Rough figures, taken from calculations and perturbed at random.

The approximate r2SCAN meta-GGA prediction for the partition energy (inside In0.5Al0.5P less inside In0.5Ga0.5P) of Bi substituting for P at the In$_{0.5}$Al$_{0.5}$P/In$_{0.5}$Ga$_{0.5}$P(001) heterointerface (impurity sheet density 1.55×10¹⁴ cm⁻²) is about 0.24 eV.
The short answer is that the approximate HSE06 hybrid DFT partition energy (inside Si0.5Ge0.5 less inside Si) for Br as an interstitial at the interface of Si0.5Ge0.5 on Si(111) (1.95×10¹⁴ per cm²) (remark: another sort of site lies lower; the alloy is an ordered stand-in) is -0.37 eV.
We report the approximate HSE06 hybrid DFT partition energy (inside GaAs less inside Ge) for Li in an interfacial interstitial site of the GaAs/Ge(001) heterostructure (impurity sheet density 1.55×10¹⁴ cm⁻²) as about 0.10 eV.
Evaluating the partition energy (inside Ge less inside Si) for interstitial copper at the interface of germanium grown on (111)-oriented silicon (impurity sheet density 1.95×10¹⁴ cm⁻²) (remark: another sort of site lies lower) with approximate r2SCAN meta-GGA gives 0.55 eV.
With the approximate r2SCAN meta-GGA functional, the partition energy (inside GaAs less inside Ge) for Na in an interfacial interstitial site of the GaAs/Ge(110) heterostructure (impurity sheet density 1.46×10¹⁴ cm⁻²) works out to about 0.15 eV.
The predicted partition energy (inside Si0.5Ge0.5 less inside Si) for Te_Ge or Te_Si at the Si$_{0.5}$Ge$_{0.5}$/Si(111) interface (impurity sheet density 1.95×10¹⁴ cm⁻²) (remark: the alloy is an ordered stand-in), using approximate HSE06 hybrid DFT, is 0.1 eV.
The partition energy (inside Si0.5Ge0.5 less inside Si) for Ga_Ge or Ga_Si at the Si$_{0.5}$Ge$_{0.5}$/Si(110) interface (impurity sheet density 1.19×10¹⁴ cm⁻²) (remark: the alloy is an ordered stand-in), according to approximate HSE06 hybrid DFT, is about -0.33 eV.
The approximate r2SCAN meta-GGA data give the partition energy (inside Si0.5Ge0.5 less inside Si) for Cl as an interstitial at the interface of Si0.5Ge0.5 on Si(110) (1.19×10¹⁴ per cm²) (remark: the alloy is an ordered stand-in) as about -0.22 eV.
Note on Sn in place of Al or Ga at the interface of AlAs on GaAs(001) (1.56×10¹⁴ per cm²): partition energy (inside AlAs less inside GaAs) with approximate HSE06 hybrid DFT is -0.1 eV.
The table lists the approximate r2SCAN meta-GGA partition energy (inside Ge less inside Si0.25Ge0.75) for interstitial Cl at the Ge/Si$_{0.25}$Ge$_{0.75}$(001) interface (impurity sheet density 1.59×10¹⁴ cm⁻²) (remark: another sort of site lies lower; the alloy is an ordered stand-in) as about 0.2 eV.
The short answer is that the approximate r2SCAN meta-GGA partition energy (inside In0.5Al0.5As less inside InP) for the In$_{0.5}$Al$_{0.5}$As/InP(001) heterojunction with an interfacial F interstitial (impurity sheet density 1.43×10¹⁴ cm⁻²) is -0.65 eV.
When O substituting for As at the In$_{0.5}$Al$_{0.5}$As/In$_{0.5}$Ga$_{0.5}$As(001) heterointerface (impurity sheet density 1.44×10¹⁴ cm⁻²) is treated with approximate HSE06 hybrid DFT, the partition energy (inside In0.5Al0.5As less inside In0.5Ga0.5As) is -0.90 eV.
